| Crystal | Space group | Functional | Remark | Result |
|---|---|---|---|---|
| In (001)–1L-PdSe2 interface | - | ML-r2SCAN+rVV10 with HSE06 band edges | this method failed a lab check | electron barrier 0.65 eV |
| non-crystalline As0.45Se0.31Si0.17S0.07 | - | ML-r2SCAN+D3 | a learned potential made the glass | formation energy -0.13 eV/atom |
| LiGaSi | P4/nmm | ML-r2SCAN meta-GGA | - | shear modulus 32.1 GPa |
| monolayer PbI2 on W(110) | - | ML-r2SCAN+rVV10 with HSE06 band edges | this method failed a lab check | electron barrier 1.06 eV |